Values estimated by a neural network for possibly hypothetical materials (not first-principles results)

With ML-DFT (r2SCAN), we obtain for the Ti₂CoNiAu₂(0001) surface [P6̄2c, #190] an electron work function of 4.29 eV. With ML-DFT (r2SCAN), we obtain for the Zr₄TiN(001) surface [P4₁22, #91] an electron work function of 3.39 eV.